Estimated by a model fitted to DFT

Q: What does ML-predicted r2SCAN+rVV10 give for the RuGa<sub>2</sub>(001)/LaCuOS(102) interface?
A: The interface separation energy is 1.24 J/m2.

Task: estimate the ML-predicted r2SCAN+rVV10 result for Pnma Ru4Si3(001) on R-3c PrAlO3(01-12) (remark: this method failed a lab check: work of separation).
Answer: interface separation energy 1.68 J/m2

Task: estimate the ML-predicted r2SCAN+rVV10 result for P4/mmm CuAu(110) on P4/nmm PbClF(001) (remark: this method failed a lab check: work of separation).
Answer: interface separation energy 0.54 J/m2

Task: estimate the ML-predicted r2SCAN+rVV10 result for V(110)/Ni<sub>2</sub>B(112) (remark: this method has passed no lab check, and failed one on pairs that react).
Answer: work of interfacial separation per unit area 5.41 J/m2

Task: estimate the ML-predicted r2SCAN+rVV10 result for the V<sub>2</sub>AlC(0001)/PtCoO<sub>2</sub>(0001) interface.
Answer: interface separation energy 8.42 J/m2

Task: estimate the ML-predicted r2SCAN+rVV10 result for I-42d CuInTe2(110) on P42/mnm MnF2(101).
Answer: interface separation energy 0.35 J/m2

Q: What does ML-predicted r2SCAN+rVV10 give for the Na<sub>2</sub>S(111)/SrAgP(10-10) interface?
A: The interface separation energy is 0.54 J/m2.

Q: What does ML-predicted r2SCAN+rVV10 give for Pm-3m LuMg(100) on P63/mmc Ti2GaN(0001)?
A: The interface separation energy is 3.03 J/m2.